Estimates, from a fitted model

For each compound: ML-estimated band gap E_g [eV]; ML-estimated Debye temperature [kelvin]; ML-estimated volume per atom [Å³]; ML-estimated enthalpy of formation [eV atom⁻¹]
Cs2Li0.92Al0.08VO4 = 3.80, 240, 18.9, -2.42
NaI₅O₈ = 2.82, 210, 17.3, -0.56
NiAl₆O₆ = 2.58, 690, 11.0, -2.64
Na₀.₁₁₅₂Cu₁.₈₀₄₈N₀.₀₉O₀.₉₉ = 2.04, 250, 13.1, -0.58
Cr2NiS3.79O0.21 = 0.74, 380, 15.6, -0.85
BaIn₂SnSe₆ = 1.80, 180, 29, -0.95
CeSbSe₂S = 0.79, 210, 26, -1.29
monoclinic NiC₂S₂P₁.₉Zr₀.₁ (C2/m) = 1.34, 260, 18.6, 0.02
CeGeLaRb₂Se₆ = 2.08, 180, 31, -1.63
NaZn₄P₃ = 1.44, 310, 18.9, -0.39
cubic Li₀.₉₈K₀.₀₂CdAs (F-43m) = 0.63, 290, 21, -0.54
CdAg2Sn0.75Ge0.25S4 = 1.91, 210, 24, -0.43
triclinic AlSeCl₃O₂ (P-1) = 4.41, 200, 23, -1.53
AuSe₀.₉₈Te₀.₀₂ = 0.80, 130, 23, -0.03
BeP₄ = 0.97, 530, 16.6, -0.28
NaCaSb = 1.37, 270, 29, -0.91
CsAlS2 = 4.70, 190, 30, -1.60
Na₄Zn(SiSe₃)₂ = 2.86, 210, 25, -1.02
Ca(LaO₂)₂ = 5.19, 390, 15.8, -3.57
Ba₁.₀₆₄Ca₀.₇H₂.₅₂₉I = 3.15, 230, 22, -1.08
Ag₂Se₀.₁S₀.₉ = 1.03, 150, 19.3, -0.12
Ag₅CeS₄ = 1.23, 190, 21, -0.69
BAs₀.₈P₀.₂O₄ = 6.07, 530, 11.1, -2.06
Rb₃Mg₂F₇ = 10.23, 380, 15.4, -3.47